Estimates, from a fitted model

compound | ML-estimated refractive index
zinc lithium oxide Zn$_{0.98}$Li$_{0.02}$O [P6$_3$mc]: 1.96
CoO$_4$Sb: 2.30
potassium lithium gadolinium fluoride K$_2$LiGdF$_6$: 1.41
sodium potassium iron bromide NaK$_3$FeBr$_6$: 1.67
La$_3$F$_2$Se$_2$VO$_4$ [Pnma]: 2.28
iron molybdenum fluoride FeMoF$_6$: 1.56
Er$_2$Gd$_2$Ho$_2$Si$_{5.9}$Sn$_{0.1}$S$_{21}$: 2.39
tristrontium dinitride (Sr$_3$N$_2$): 2.64
O$_2$H$_8$MgBr$_6$: 1.67
Ga$_7$Cs$_7$P$_8$O$_{34}$: 1.58
barium strontium calcium iodide Ba$_{0.32}$Sr$_{0.33}$Ca$_{0.35}$I$_2$: 1.92
FeGeH2O2F3: 1.57
Zn0.986Sb0.2331Te0.755As0.0259: 3.04
magnesium zinc tungsten oxide Mg$_{0.88}$Zn$_{0.12}$WO$_4$: 2.08
K2Zn2(SeO4)3: 1.64
Co$_2$Ca$_3$Ge$_3$O$_{12}$: 1.93
platinum indium telluride PtIn$_6$Te$_{10}$: 3.37
SrMgGe$_2$O$_6$: 1.77
PTe: 4.05
MnBi$_{0.98}$Sb$_{0.02}$S$_2$Cl: 2.80
palladium calcium rhenium oxide Pd$_2$Ca$_2$Re$_3$O$_{12}$: 2.38
strontium tin fluoride Sr$_{0.05}$Sn$_{0.95}$F$_4$: 1.46
NaO$_9$S$_2$Ta [Pnma]: 1.69
AgCl11PtTi2: 2.13
NaH$_4$C$_4$N$_2$ClO$_3$: 1.65
SrMnSiO4 [Pnma]: 1.72
gallium indium nitride Ga$_{0.96}$In$_{0.04}$N: 2.35
MgAu$_2$Se$_2$O$_{14}$H$_{12}$: 1.70
CuBa$_2$O$_2$Br$_2$: 2.07
SrCa$_2$Si$_2$Fe$_2$O$_{10}$: 1.94
IrCr$_2$MnCa$_2$O$_{10}$: 2.32
YV$_{0.5}$P$_{0.5}$O$_4$: 1.90